Machine-learning estimates, not calculations

Calculations on a film of Nb (100) on Ti5Se4 (100) with estimated r²SCAN+rVV10 yield a work per unit area to separate the interface into two free surfaces of 2.34 J/m2.
Calculations on a film of Ta5N6 (0001) on Bi2Te3 (0001) with estimated r²SCAN+rVV10 (remark: this method failed a lab check: work of separation) yield a work per unit area to separate the interface into two free surfaces of 1.74 J/m2.
With estimated r²SCAN+rVV10, we obtain for P-6m2 MoC(10-10) on I-43d Y2C3(100) a work per unit area to separate the interface into two free surfaces of 3.01 J/m2.
Calculations on a film of Ir2Si (001) on fcc Co (111) with estimated r²SCAN+rVV10 yield a work per unit area to separate the interface into two free surfaces of 3.76 J/m2.